These calculated values have been blurred a little, so none is exact.

With exchange and correlation described by approximate r2SCAN meta-GGA, the metastable acceptor ionization energy (0/1−) for the N_O–Be_Ga complex in β-gallium sesquioxide is about 1.45 eV.
The metastable (1−/2−) level relative to the valence band maximum for the P_Si–F_O complex in hafnon (hafnium(IV) silicate), according to approximate r2SCAN meta-GGA, is about 4.79 eV.
This section concerns the Si_Al–C_O complex in alpha-aluminum(III) oxide (No. 167), whose metastable (2−/3−) level relative to the valence band maximum in approximate r2SCAN meta-GGA is about 7.2 eV.
As for the Zr_Sc–Zr_Sc complex in C-type scandium sesquioxide, the metastable (1+/0) level relative to the valence band maximum with approximate HSE06 hybrid DFT comes out at 4.83 eV.
With the approximate r2SCAN meta-GGA functional, the metastable (5+/4+) level relative to the valence band maximum for Lu on Hf's site next to S on O's site in monoclinic HfO2 (P21/c) (remark: the host may rearrange around Lu_Hf–S_O(+5); Lu_Hf–S_O(+5) may not be converged; a level of Lu_Hf–S_O may be missing) works out to 0.80 eV.
